Surrogate-model predictions

monoclinic HfO2, substitutional Ta on the Hf site and the Mn_Hf substitutional defect on neighbouring sites / ML-predicted HSE06 / association energy for Mn_Hf(0) + Ta_Hf(+1) → Mn_Hf–Ta_Hf(+1): 0.09 eV
crystalline InGaZnO4, with Ga and Zn ordered in rows, substitutional phosphorus on the indium sublattice paired with sulfur in place of one oxygen atom / surrogate HSE06 / binding energy (positive if they attract) (between neutral defects): 0.62 eV
monoclinic ZrO2 (space group P21/c), one Sn atom in place of a host Zr atom adjacent to In substituting for Zr / ML-estimated HSE06 (remark: shallow levels aren't counted) / transition level above valence band (-1/-3): 4.33 eV
wurtzite GaN, Lu at a Ga site next to a Fe atom at an interstitial site / estimated HSE06 / binding energy (positive if they attract) (Lu_Ga(0) + Fe_i(+3) → Lu_Ga–Fe_i(+3)): 0.21 eV
bulk 2H-MoS2, B on Mo's site next to Fe on Mo's site / ML-estimated HSE06 / binding energy for all-neutral constituents: 0.09 eV
hafnon, HfSiO4, 1NN complex of an interstitial F atom with the B-on-Si substitution / surrogate HSE06 / association energy for B_Si(0) + F_i(+1) → B_Si–F_i(+1): 1.6 eV
alpha-Al2O3 (space group R-3c), complex of a Be_Al substitution and Cl on the O site / surrogate HSE06 (remark: shallow levels aren't counted) / transition level for +1/0 relative to the VBM: 0.83 eV
zincite (ZnO), N_O-Sn_Zn complex / surrogate HSE06 / binding energy with the Fermi level at the valence band's top: -1.06 eV
Hf0.5Zr0.5O2 in hafnia's polar orthorhombic form, with Hf and Zr in alternate (001) planes, K-on-Zr substitution in the first coordination shell of the F interstitial / ML-predicted HSE06 / energy released by the reaction K_Zr(0) + F_i(0) → K_Zr–F_i(0): 1.64 eV
zircon, ZrSiO4, interstitial Al atoms in the +1 charge state / ML-predicted r2SCAN / migration energy: 1.18 eV
quartz-type GeO2, S_O substitutional defect and the Li-on-Ge substitution on neighbouring sites / estimated HSE06 / pair binding energy (Li_Ge(-3) + S_O(0) → Li_Ge–S_O(-3)): 0.81 eV
quartz (SiO2) (space group P3221), single K atom replacing Si adjacent to substitutional Sn on the Si site / ML-estimated HSE06 / pair binding energy (K_Si(-1) + Sn_Si(0) → K_Si–Sn_Si(-1)): 0.89 eV
silicon, S on Si's site next to interstitial Ni / ML-HSE06 / association energy for S_Si(+1) + Ni_i(0) → S_Si–Ni_i(+1): 0.2 eV
3C-SiC, In_Si–V_Si complex carrying total charge -1 / surrogate r2SCAN / kinetic barrier to long-range diffusion: 4.79 eV
diamond, hafnium replacing a carbon atom next to a S_C substitution / ML-estimated HSE06 / binding energy (positive if they attract) (Fermi level at the valence band's top): -0.3 eV
fluorite CaF2, mobile interstitial N carrying total charge -3 / ML-estimated r2SCAN / diffusion barrier: 1.42 eV